These calculated values have been blurred a little, so none is exact

{"compound": "α-Al2O3", "space_group": "R-3c", "system": "C_O substitutional defect and H at an interstitial site side by side", "method": "approximate HSE06", "binding energy in the neutral charge state [eV]": 4.5}
{"compound": "HfZrO4", "space_group": "Pc", "system": "one F atom in place of a host O atom directly beside C occupying one O site, an ordered alloy", "method": "approximate HSE06", "remark": "the host may rearrange around C_O–F_O(+7); C_O–F_O(+7) may not be converged; the host may rearrange around C_O(+6); C_O(+6) may not be converged", "binding energy (attraction positive) for C_O(+6) + F_O(+1) → C_O–F_O(+7) [eV]": -0.94}
{"compound": "baddeleyite-type HfO2", "system": "complex of carbon at an oxygen site and a hydrogen interstitial", "method": "approximate HSE06", "remark": "C_O–H_i(+7) may not be converged; the host may rearrange around C_O(+6); C_O(+6) may not be converged", "complex binding energy for total charge +7 [eV]": -1.84}
{"compound": "hexagonal GaN", "system": "C_Ga-Sc_Ga complex", "method": "approximate HSE06", "binding energy, neutral complex from neutral partners [eV]": 0.12}